Predictions of a model fitted to DFT for materials that may not exist (not simulated directly)

rubidium silver selenide RbAgSe4 (P212121); ML-HSE; estimated band gap 1.94 eV
intermetallic Mg6SnBi2 (Immm); ML-HSE; estimated band gap 0.00 eV
Cu1 Pb1 S1 Se1 (R3m); ML-HSE; estimated band gap 0.00 eV
Tl2Mg3Cl8 (R-3m); ML-HSE; estimated band gap 5.12 eV
cesium indium selenide CsInSe2 (P21); ML-DD-r2SCANH with spin-orbit coupling; estimated band gap 3.43 eV
ruthenium phosphide RuP3 (C2/c); ML-HSE; estimated band gap 1.46 eV
intermetallic TaCr5 (Cmmm); ML-HSE; estimated band gap 0.00 eV
lanthanum cobaltite (C2/m); ML-HSE; estimated band gap 2.36 eV